Rough figures, taken from calculations and perturbed at random.

Entry for the ZnS/ZnSe0.3125S0.6875 interface (substrate: ZnS0.6875Se0.3125(001)): approximate HSE06 + spin-orbit coupling valence-band edge of ZnS above that of ZnS0.6875Se0.3125 = -0.2 eV.
Using approximate hybrid DFT (HSE06), we find that the metastable double acceptor level (-/2-) above Ev for F in an interstitial position adjacent to C on the N site (F_i–C_N) in GaN (remark: C_N–F_i can rearrange into a lower defect) is 1.5 eV.
Within the approximate r2SCAN+rVV10 with HSE06 band edges approximation, the conduction-band edge of Se above that of LiZnN for trigonal Se(10-10) on top of half-Heusler LiZnN(110) takes the value about -1.2 eV.
Q: What is the approximate HSE06 + spin-orbit coupling impurity segregation energy from the bulk for the Al_Ge defect with 5 Ti, 2 Ge and 2 Si neighbours in amorphous Ti0.50(Si,Ge)0.50 at its contact with the Si0.5Ge0.5 substrate (site 15, wide sample 4)? A: about -0.80 eV.
The entry for F in an interstitial position adjacent to N on the O site (F_i–N_O) in m-HfO2 (remark: N_O–F_i(0) can rearrange into a lower defect; N_O–F_i can rearrange into a lower defect) records the approximate hybrid DFT (HSE06) metastable acceptor level (0/-) below Ec as 2.8 eV.
Note on Pt on Si's site next to interstitial Na in diamond cubic Si (Fd-3m): pair binding energy (Fermi energy at mid-gap, isolated defects minus complex) with approximate hybrid DFT (HSE06) is 0.14 eV.
